Surrogate-model predictions

| formula | theory | work of separation per unit area [J/m^2] |
|---|---|---|
| NbSe3(001)/LaH2(110) interface | ML-predicted r²SCAN+rVV10 | 1.73 |